{"compound": "monoclinic RbS3", "space_group": "P21/c", "method": "ML-r2SCAN+rVV10", "elastic constant C44 [GPa]": 7.6}
{"compound": "Ta2CuP2Pd8Au", "space_group": "I-4", "method": "ML-DFT-r2SCAN", "elastic constant C44 [GPa]": 72.8}
{"compound": "RbCa12Si4O18(SO4)2F", "space_group": "R-3m", "method": "ML-DFT-r2SCAN", "elastic constant C44 [GPa]": 43.3}
{"compound": "AlInF4", "space_group": "C2/c", "method": "ML-DFT-r2SCAN", "elastic constant C44 [GPa]": 23.8}
{"compound": "monoclinic Lu2Zn3Rh2Au5", "space_group": "P2/m", "method": "ML-DFT-r2SCAN", "elastic constant C44 [GPa]": 45.5}
{"compound": "orthorhombic ScMn2BC", "space_group": "Cmcm", "method": "ML-DFT-r2SCAN", "elastic constant C44 [GPa]": 110.0}
{"compound": "monoclinic MnRh4Zn", "space_group": "C2/m", "method": "ML-DFT-r2SCAN", "elastic constant C44 [GPa]": 114.6}
{"compound": "RbInSb2Te5", "space_group": "Cm", "method": "ML-r2SCAN+rVV10", "elastic constant C44 [GPa]": 10.1}